ML estimates for materials that may not exist (not simulated directly).

Calculations on FeNi2Pd3 [Cmmm, no. 65] with ML-r2SCAN yield a plasma frequency of 5.90 eV.
With ML-r2SCAN, we obtain for Ti6TlBi [Amm2] a plasma frequency of 1.62 eV.
Calculations on Sr3Mg2Zn2 [C2/m, no. 12] with ML-r2SCAN yield a plasma frequency of 3.59 eV.
With ML-r2SCAN, we obtain for Y10Ti6Mo3Pt7 [R-3, no. 148] a plasma frequency of 1.60 eV.
Calculations on LaYRhPt [Amm2, no. 38] with ML-r2SCAN yield a plasma frequency of 4.22 eV.
Calculations on Zr3Rh [Cmcm, no. 63] with ML-r2SCAN yield a plasma frequency of 2.93 eV.
Calculations on BaMgAg4Pt2 [R-3m, no. 166] with ML-r2SCAN yield a plasma frequency of 4.40 eV.
With ML-r²SCAN, from the Fermi surface, we obtain for HfTa2Nb3C5 [P21/m, no. 11] a mean free-carrier plasma frequency ω_pl of 3.75 eV.
With ML-r2SCAN, we obtain for NdOs2Si2 [I4/mmm] a plasma frequency of 4.76 eV.
Calculations on AgTa4Te8 [R-3m, no. 166] with ML-r²SCAN+rVV10 yield a plasma frequency of 2.33 eV.
Calculations on Zn3Ga4 [R-3m, no. 166] with ML-r2SCAN yield a plasma frequency of 9.36 eV.
With ML-r2SCAN, we obtain for Ca2PtSi [Fm-3m, no. 225] a plasma frequency of 4.33 eV.